Rough figures, taken from calculations and perturbed at random

{"compound": "polar orthorhombic HfO2", "system": "scandium on the hafnium site next to zirconium at a hafnium site", "method": "approximate HSE06", "binding energy (positive if they attract) (between neutral defects) [eV]": -0.17}
{"compound": "diamond cubic Si", "space_group": "Fd-3m", "system": "P_Si substitutional defect in the first coordination shell of one Sb atom in place of a host Si atom", "method": "approximate HSE06", "complex binding energy with E_F at the valence band's top [eV]": -0.77}